Estimates from a network trained on simulations for materials that may not exist.

At the ML-r²SCAN+rVV10 with HSE06 band edges level, a BeSe(110)/BaAgSb(11-20) junction, fit 2 shows a hole barrier from the film into the substrate of -2.07 eV.
According to ML-r²SCAN+rVV10 with HSE06 band edges, a SiSe2(010)/Al4CO4(010) junction has a hole barrier from the film into the substrate of 1.58 eV.
According to ML-r²SCAN+rVV10 with HSE06 band edges, a WSe2(0001)/Mg2Ge(111) junction has a hole barrier from the film into the substrate of -1.11 eV.
According to ML-r²SCAN+rVV10 with HSE06 band edges, a PrScO3(101)/trigonal Si3N4(10-10) junction (remark: 4f levels left out) has a hole barrier from the film into the substrate of -1.54 eV.
At the ML-r²SCAN+rVV10 with HSE06 band edges level, an AgCl(111)/AgScSe2(10-10) junction shows a hole barrier from the film into the substrate of -1.36 eV.
At the ML-r²SCAN+rVV10 with HSE06 band edges level, an AlAs(110)/Ag3PS4(100) junction shows a hole barrier from the film into the substrate of 0.85 eV.
According to ML-r²SCAN+rVV10 with HSE06 band edges, Pnma SrCaSi(001) on Pnma Sr2Sn(001) has a hole barrier from the film into the substrate of -0.25 eV.
According to ML-r²SCAN+rVV10 with HSE06 band edges, a BiNbO4(010)/SrH2(011) junction, fit 2 has a hole barrier from the film into the substrate of -1.04 eV.
According to ML-r²SCAN+rVV10 with HSE06 band edges, a MgCl2(0001)/AlInAs2(112) [zincblende (110)] junction has a hole barrier from the film into the substrate of -3.74 eV.
At the ML-r²SCAN+rVV10 with HSE06 band edges level, a SrCaGe(001)/Cu2ZnSnS4(100) junction shows a hole barrier from the film into the substrate of 0.61 eV.
At the ML-r²SCAN+rVV10 with HSE06 band edges level, a HgCdTe2(100) [zincblende (110)]/BaTe3(001) junction shows a hole barrier from the film into the substrate of 0.83 eV.
According to ML-r²SCAN+rVV10 with HSE06 band edges, an In2Ge2O7(111)/CdCN2(11-20) junction has a hole barrier from the film into the substrate of -2.08 eV.